Crystal & Symmetry & Functional & Elastic shear modulus [GPa] \\
\hline
orthorhombic Sc$_4$AlGaSiO$_{11}$ & Pnnm & ML-DFT-r2SCAN & 83 \\